formula & symmetry & method & index of refraction at 589 nm \\
\hline
Cs$_{3}$K$_{6}$Li$_{12}$Ga$_{3}$As$_{10}$ & C2/c & ML-r²SCAN+rVV10 shifted to the HSE06 gap & 3.16 \\
Li$_{2}$(NH$_{3}$)$_{4}$SO$_{4}$ & P$\bar{4}$2$_{1}$c & ML-r²SCAN+rVV10 shifted to the HSE06 gap & 1.55 \\
RbCoPuCl$_{6}$ & C2 & ML-r²SCAN+U+rVV10 shifted to the HSE06 gap & 1.69 \\
Pa$_{3}$Ti$_{3}$Bi$_{7}$Se$_{3}$O$_{30}$ & P2/c & ML-r²SCAN shifted to the HSE06 gap+SOC & 2.31 \\
K$_{2}$CrSi$_{3}$O$_{12}$ & C2/m & ML-r²SCAN shifted to the HSE06 gap & 1.89 \\
C$_{16}$H$_{12}$I$_{2}$O$_{5}$Ca & P2$_{1}$ & ML-r²SCAN+rVV10 shifted to the HSE06 gap & 1.88 \\
C$_{10}$H$_{18}$CdP$_{4}$O$_{8}$ & C2/m & ML-r²SCAN+rVV10 shifted to the HSE06 gap & 1.68 \\
AgHg$_{4}$V$_{3}$O$_{12}$ & Cc & ML-r²SCAN shifted to the HSE06 gap & 2.34 \\
BaSb & P$\bar{6}$2m & ML-r²SCAN+rVV10 shifted to the HSE06 gap & 3.54 \\
Li$_{12}$Al$_{3}$InAs$_{8}$ & Fmm2 & ML-r²SCAN shifted to the HSE06 gap & 3.31 \\
CeZnPAs & R-3m & ML-r²SCAN shifted to the HSE06 gap & 4.35 \\
NaReH$_{2}$Cl$_{8}$ & P$\bar{1}$ & ML-r²SCAN+rVV10 shifted to the HSE06 gap & 1.83 \\